crystal	symmetry	system	theory	remark	result
triclinic C$_{14}$H$_{15}$NO$_{5}$	No. 1	$\mathrm{B_{C}}$ center	ML-r²SCAN with HSE06 band edges	further charges may be stable	transition level below conduction band (0/-1) 1.79 eV
monoclinic Ag$_{2}$SiTe$_{3}$	No. 9	-	ML-r²SCAN+rVV10 and r²SCAN	-	largest longitudinal e 0.23 C/m²
trigonal La$_{3}$SbSe$_{2}$	No. 164	-	ML-r²SCAN+rVV10	-	absorption of a small sphere in water (700 to 1350 nm) 20.6 μm²/μm³
tetragonal intermetallic Ac$_{3}$Zn$_{15}$Cu$_{13}$Rh$_{3}$	No. 123	-	ML-r²SCAN	-	cohesive energy 3.18 eV/atom
monoclinic sodium hafnium zirconium fluoride (Na$_{6}$HfZrF$_{14}$)	No. 8	-	ML-r²SCAN	-	distance to the next valence band 0.006 eV
monoclinic indium chromium magnesium sulfide (InCrMgS$_{3}$)	No. 11	(001)-oriented surface, from the bulk band edges	ML-HSE	-	electron affinity 3.93 eV
NbMgCoO5	P21/c	-	ML-r²SCAN+U shifted to the HSE06 gap	-	onset of direct absorption at 1 per μm 3.39 eV
tetragonal intermetallic V$_{3}$Fe$_{3}$Sn$_{4}$	No. 123	-	ML-r²SCAN	-	longitudinal sound speed 4.68 km/s
orthorhombic SO	No. 19	-	ML-r²SCAN+rVV10	-	hole mass (along c) 3.9 m_e
ScPd6In	P4/mmm	-	ML-r²SCAN	-	hydrostatic bulk modulus 161 GPa
Ce4Lu2Fe3Ni3O18	P63/mmc	-	ML-r²SCAN+U	-	transverse sound speed 3.22 km/s
monoclinic Co(LaF$_{4}$)$_{2}$	No. 15	-	ML-r²SCAN+U+rVV10 shifted to the HSE06 gap	-	onset of direct absorption at 10 per μm 8.13 eV